Machine-learning estimates for real and hypothetical materials (not first-principles results).

We ran ML-r2SCAN meta-GGA on amorphous 32.4K2O-62.1SiO2-5.5Na2O (mol%) (remark: a learned potential made the glass) and found that its static relative permittivity is 6.55.

We ran ML-HSE06 with spin–orbit coupling on In0.875Ga0.125As0.875P0.125/In0.375Al0.625As on InP(001) (remark: this method failed a lab check) and found that its conduction band offset (In0.375Al0.625As relative to In0.875Ga0.125As0.875P0.125) is 0.79 eV.

When TaCoRh2 [P63/mmc, No. 194] is calculated with ML-r2SCAN meta-GGA, the compression modulus is 250 GPa.

We ran an ML model of the study of a defect (r2SCAN, against HSE06's band edges) on a lead-on-bismuth substitution (PbBi) in strontium bismuth tantalate [Cmc21, No. 36] (remark: further charges may be stable) and found that its defect formation energy at mid-gap under the most favorable growth conditions is 0.34 eV.

When the SrHfO3/YSc0.25In0.75O3 heterojunction grown on SrTiO3(001) is calculated with an ML model of a dielectric-dependent hybrid with spin–orbit coupling (remark: this method failed a lab check), the conduction band offset (YSc0.25In0.75O3 relative to SrHfO3) is -0.24 eV.

When a film of Be5Au on InGaP2 (110) is calculated with ML-r2SCAN meta-GGA, the γ_int is 0.85 J/m2.

When the (001) surface of PbSb2O(LaO3)2 [Cmcm, No. 63] is calculated with ML-r2SCAN meta-GGA, the specific surface energy is 0.39 J/m2.

We ran ML-r2SCAN meta-GGA on WIr2 [Immm, No. 71] and found that its bulk resistivity at room temperature is 12.3 μΩ cm.

When R3c LiTaO3 (11-20) with a Fm-3m NdTe (100) overlayer is calculated with ML-r2SCAN+rVV10 with HSE06 band edges (remark: this method failed a lab check; 4f levels left out), the n-type barrier height is 0.36 eV.

We ran an ML model of a dielectric-dependent hybrid with spin–orbit coupling on the BaZr0.75Hf0.25O3/BaZr0.25Ti0.75O3 heterojunction grown on Sr0.5Pb0.5HfO3(001) (remark: this method failed a lab check) and found that its valence band offset (BaZr0.75Hf0.25O3 relative to BaZr0.25Ti0.75O3) is -0.57 eV.

We ran ML-r2SCAN with HSE06 band edges on ScIn3 on Ge(110) (remark: this method failed a lab check) and found that its n-type barrier height is 0.45 eV.

We ran ML-r2SCAN+rVV10 with HSE06 band edges on Fm-3m K2Se (110)/Pmc21 ScAlN2 (100) [wurtzite (11-20)] and found that its valence band offset (K2Se relative to ScAlN2) is -0.35 eV.

We ran an ML model of a dielectric-dependent hybrid with spin–orbit coupling on Sr0.5Pb0.5Zr0.5Hf0.5O3/Sr0.5Ca0.5Hf0.75Sn0.25O3 on K0.5Ag0.5Ta0.75Sb0.25O3(001) (remark: this method failed a lab check) and found that its conduction band offset (Sr0.5Ca0.5Hf0.75Sn0.25O3 relative to Sr0.5Pb0.5Zr0.5Hf0.5O3) is 1.29 eV.

When InSnO2 [R-3m, No. 166] is calculated with ML-r2SCAN+rVV10, the estimated band gap E_g is 0.00 eV.

We ran ML-r2SCAN meta-GGA on Zn2Sn2As3P [C2] and found that its shear modulus is 37.8 GPa.

When a film of Co2P on SiGe (110) is calculated with ML-r2SCAN with HSE06 band edges (remark: this method failed a lab check), the n-type barrier height is 0.64 eV.

We ran ML-r2SCAN meta-GGA on CaC2O4 [P21/c] and found that its effective hole mass is 5.6 mₑ.

We ran ML-r2SCAN meta-GGA on the (001) surface of Cu2GeSe2S [Cc, No. 9] and found that its specific surface energy is 0.34 J/m2.

We ran ML-r2SCAN+rVV10 on InAl2Sb3 [P3m1] (remark: without LO-TO splitting) and found that its highest-frequency Γ mode without LO–TO splitting is 329 1/cm.

When Sc2Ir3Pb2 [P4/mmm] is calculated with ML-r2SCAN meta-GGA, the estimated band gap E_g is 0.00 eV.

We ran ML-r2SCAN meta-GGA on the (321) surface of Pt3Os4Sn [Im-3m, No. 229] and found that its specific surface energy is 1.71 J/m2.

We ran ML-r2SCAN+rVV10 with HSE06 band edges on Se on P's site in AgIn3P2Se2 [P-4m2] (in the growth that favours it most) (remark: further charges may be stable) and found that its defect formation energy with E_F halfway between the VBM and CBM is 0.06 eV.

We ran ML-HSE06 on a learned potential's paths on thorium diffusing interstitially in Rb4ThO4 [C2/m, No. 12] (ion charge: 3, path: the easiest) and found that its diffusion energy barrier is 1.48 eV.

When the (211) surface of Ba2Ca2P2O [I4/mmm] is calculated with ML-r2SCAN meta-GGA, the ionization potential is 2.66 eV.

When La2CoRhGa4 [Amm2] is calculated with ML-r2SCAN meta-GGA, the shear modulus is 31.5 GPa.

We ran ML-r2SCAN+rVV10 on BL CaTe (remark: this method failed a lab check) and found that its separation work is 0.282 J/m2.

We ran ML-r2SCAN meta-GGA on amorphous 83Al2O3-17Sc2O3 (mol%) (remark: a learned potential made the glass) and found that its estimated bandgap energy with band tails included is 4.19 eV.

When Pd4Au4In [Cmmm, No. 65] is calculated with ML-r2SCAN meta-GGA, the shear modulus is 37.8 GPa.

When the (110) surface of CsLiTlGaF6 [F-43m, No. 216] is calculated with ML-r2SCAN meta-GGA, the specific surface energy is 0.33 J/m2.

We ran ML-r2SCAN+rVV10 on Cu2CdSiTe2Se2 [Fmm2, No. 42] (remark: without LO-TO splitting) and found that its highest-frequency Γ mode without LO–TO splitting is 380 1/cm.

We ran ML-r2SCAN with HSE06 band edges on an iron-on-gallium substitution (FeGa) in silver gallium sulfide [I-42d, No. 122] (under the most favorable growth conditions for the defect) (remark: further charges may be stable) and found that its defect formation energy with E_F halfway between the VBM and CBM is 0.17 eV.

We ran ML-r2SCAN meta-GGA on aluminum niobate [C2/c, No. 15] and found that its ion-clamped dielectric constant (r²SCAN) is 4.27.